Machine-learning estimates for possibly hypothetical materials

1. CoRu4P12 in Im-3: ML-r2SCAN Debye temperature of the mean phonon frequency 577 K
2. Ga$_{2}$USm$_{2}$Se$_{8}$ in #139: ML-r²SCAN+rVV10 Debye temperature of the mean phonon frequency 259 K
3. TiMg3 in Pmmn: ML-r2SCAN Debye temperature of the mean phonon frequency 387 K
4. Ba2(BO3)Cl in P21/c: ML-r2SCAN Debye temperature of the mean phonon frequency 693 K
5. C$_{6}$H$_{8}$HgCl$_{2}$N$_{2}$ in #11: ML-r²SCAN+rVV10 Debye temperature of the mean phonon frequency 2095 K
6. CdGe5Te6 in P3m1: ML-r²SCAN+rVV10 Debye temperature of the mean phonon frequency 191 K
7. potassium lanthanum tetraphosphate in #4: ML-r2SCAN Debye temperature of the mean phonon frequency 962 K
8. Zn$_{5}$Si$_{10}$As$_{2}$O$_{28}$ in #2: ML-r2SCAN Debye temperature of the mean phonon frequency 934 K
9. Si7Ni6Ir3Pt9 in R-3m: ML-r2SCAN Debye temperature of the mean phonon frequency 374 K
10. ZnHgMg$_{2}$Se$_{4}$ in #176: ML-r²SCAN+rVV10 Debye temperature of the mean phonon frequency 303 K
11. Ga$_{2}$NiMn in #12: ML-r2SCAN Debye temperature of the mean phonon frequency 326 K
12. Ag2ThCl6 in Cmce: ML-r²SCAN+rVV10 Debye temperature of the mean phonon frequency 258 K
13. AlMg$_{2}$SiP in #11: ML-r2SCAN Debye temperature of the mean phonon frequency 455 K
14. sodium aluminum molybdate in #15: ML-r2SCAN Debye temperature of the mean phonon frequency 768 K
15. gallium(III) sulfide in #169: ML-r2SCAN Debye temperature of the mean phonon frequency 439 K
16. Zn$_{2}$Ni$_{2}$La$_{3}$ in #12: ML-r2SCAN Debye temperature of the mean phonon frequency 201 K